{"compound": "P2AlSi3", "space_group": "R3m", "method": "ML-r²SCAN", "modulus of rigidity [GPa]": 44.9}
{"compound": "triclinic Ho2Cu3ScO6", "space_group": "P1, triclinic", "method": "ML-HSE06", "remark": "4f levels left out", "predicted electronic band gap [eV]": 3.57}
{"compound": "rhombohedral IrCu", "space_group": "R-3m, rhombohedral", "system": "(01-15) slab", "method": "ML-r²SCAN", "oxygen adsorption energy calculated with the r²SCAN functional [eV]": 0.08}
{"compound": "cubic ZrCoRuGa", "space_group": "F-43m, cubic", "method": "ML-HSE06", "predicted electronic band gap [eV]": 0.00}
{"compound": "tetragonal TiWGe", "space_group": "I4/mmm, tetragonal", "method": "ML-r²SCAN", "plasma frequency [eV]": 3.54}
{"compound": "tetragonal MnPd14Cu", "space_group": "P4/mmm, tetragonal", "method": "ML-r²SCAN", "formation energy per atom [eV per atom]": -0.11}
{"compound": "Cmc21 Rb2S3(110) on Pa-3 MgTe2(100)", "method": "ML-r²SCAN+rVV10 with HSE06 band edges", "valence-band edge of Rb2S3 above that of MgTe2 [eV]": -0.05}
{"compound": "corundum-type In2O3(11−20) covered by Tl(0001)", "method": "ML-r²SCAN+rVV10", "remark": "this method failed a lab check", "interfacial cleavage energy [J m-2]": 0.88}
{"compound": "Ho2Ta4CoSi4", "space_group": "P4/mmm", "method": "ML-r²SCAN", "formation energy per atom [eV per atom]": -0.66}
{"compound": "La3GaGe", "space_group": "Fmmm", "system": "(011) surface", "method": "ML-r²SCAN", "surface energy [J m-2]": 0.88}
{"compound": "LiGe2SbSe4", "space_group": "P-6", "method": "ML-r²SCAN+rVV10", "predicted electronic band gap [eV]": 0.67}
{"compound": "Na in Mo at 600 K", "method": "ML-r²SCAN", "grain boundary segregation free energy [eV]": -1.15}
{"compound": "orthorhombic Li3Fe2V4O12", "space_group": "Cmmm, orthorhombic", "system": "(311) slab", "method": "ML-r²SCAN", "surface energy [J m-2]": 0.95}
{"compound": "largely disordered Y3Mo gate electrode on HfSiO4", "method": "ML-r²SCAN", "remark": "a learned potential made the glass; this method failed a lab check", "Φm,eff [eV]": 3.65}
{"compound": "Imm2 SrSi6N8(100)/P3_221 SiO2(10-10) interface", "method": "ML-r²SCAN+rVV10", "remark": "this method failed a lab check", "work of separation (WoS) [J m-2]": 3.74}
{"compound": "amorphous SiO2/HfO2 with an oxide layer of 50% Hg and 50% Mo", "method": "ML-r²SCAN", "remark": "a learned potential made the glass; this method failed a lab check; the HfO2 is largely crystalline", "ΔVT [V]": -0.660}